Ni (100)/GeS monolayer junction | ML-r2SCAN+rVV10 | unrelaxed work of separation W_sep 3.51 J m-2
Rh (111)/GeS monolayer junction | ML-r2SCAN+rVV10 | unrelaxed work of separation W_sep 2.50 J m-2
monolayer MoTe2 on HfTe2 | ML-r2SCAN+rVV10 | unrelaxed work of separation W_sep 0.27 J m-2
Pb (111)/Bi2Se3 monolayer junction | ML-r2SCAN+rVV10 | unrelaxed work of separation W_sep 0.45 J m-2
monolayer MoS2 on NbC(100) | ML-r2SCAN+rVV10 | unrelaxed work of separation W_sep 0.73 J m-2
NbSe2/PtSe2 monolayer junction | ML-r2SCAN+rVV10 | unrelaxed work of separation W_sep 0.31 J m-2
TaN (110)/ZrNCl monolayer junction | ML-r2SCAN+rVV10 | unrelaxed work of separation W_sep 1.57 J m-2
Tl (10-10)/SnSe monolayer junction | ML-r2SCAN+rVV10 | unrelaxed work of separation W_sep 0.50 J m-2
monolayer SnS on W(100) | ML-r2SCAN+rVV10 | unrelaxed work of separation W_sep 4.72 J m-2
MoSi2 (110)/MoSi2N4 monolayer junction | ML-r2SCAN+rVV10 | unrelaxed work of separation W_sep 0.38 J m-2
monolayer phosphorene on Pt(100) | ML-r2SCAN+rVV10 | unrelaxed work of separation W_sep 3.55 J m-2
Pb (111)/SnSe monolayer junction | ML-r2SCAN+rVV10 | unrelaxed work of separation W_sep 0.51 J m-2